Estimated by a model fitted to DFT

{"formula": "Fd-3m ScNi2(110) on P63/mmc Ti2AlC(0001)", "xc": "estimated r2SCAN+rVV10", "work of separation per unit area [J m-2]": 4.39}
{"formula": "rhombohedral Ca2PI(0001) with a hexagonal Ta2GaC(0001) overlayer", "xc": "estimated r2SCAN+rVV10", "remark": "this method failed a lab check: work of separation", "work of separation per unit area [J m-2]": 0.64}
{"formula": "hexagonal LaGa2(0001) with a hexagonal AuSn(10-10) overlayer", "xc": "estimated r2SCAN+rVV10", "work of separation per unit area [J m-2]": 2.34}
{"formula": "orthorhombic PtGeSe(100) with a tetragonal CoGa3(001) overlayer", "xc": "estimated r2SCAN+rVV10", "remark": "this method failed a lab check: work of separation", "work of separation per unit area [J m-2]": 2.27}
{"formula": "trigonal TiS2(0001) with a tetragonal MgF2(100) overlayer", "xc": "estimated r2SCAN+rVV10", "work of separation per unit area [J m-2]": 0.24}
{"formula": "tetragonal Ba2ZrS4(001) with a cubic NbRh3(100) overlayer", "xc": "estimated r2SCAN+rVV10", "remark": "this method failed a lab check: work of separation", "work of separation per unit area [J m-2]": 1.73}
{"formula": "P63/mmc Ti2AlN(0001) on Pm-3m HfIr3(100)", "xc": "estimated r2SCAN+rVV10", "work of separation per unit area [J m-2]": 6.57}
{"formula": "rhombohedral RbErO2(0001) with a rhombohedral PtTe(0001) overlayer", "xc": "estimated r2SCAN+rVV10", "remark": "this method failed a lab check: work of separation", "work of separation per unit area [J m-2]": 0.36}
{"formula": "cubic CaS(100) with a hexagonal Ti(10-10) overlayer", "xc": "estimated r2SCAN+rVV10", "remark": "this method failed a lab check: work of separation", "work of separation per unit area [J m-2]": 1.37}
{"formula": "hexagonal Pd2Si(10-10) with a tetragonal Mo3B2(110) overlayer", "xc": "estimated r2SCAN+rVV10", "work of separation per unit area [J m-2]": 4.23}
{"formula": "Pm-3m VTc(110) on R-3m CuInO2(11-20)", "xc": "estimated r2SCAN+rVV10", "remark": "this method failed a lab check: work of separation", "work of separation per unit area [J m-2]": 2.41}
{"formula": "tetragonal FePt(100) with a tetragonal Zr5Te4(110) overlayer", "xc": "estimated r2SCAN+rVV10", "work of separation per unit area [J m-2]": 2.31}